Machine-learning estimates, not calculations

* monoclinic HfO2, Fe-Te pair (Fe(i)–Te(O)): estimated HSE06 pair binding energy (energy released on pairing) for neutral defects 0.6 eV
* h-BN in P63/mmc, B on N's site next to Cu on B's site: ML-estimated HSE06 pair binding energy (energy released on pairing) for B(N)′ + Cu(B)′′ -> (B(N)-Cu(B))′′′ -0.88 eV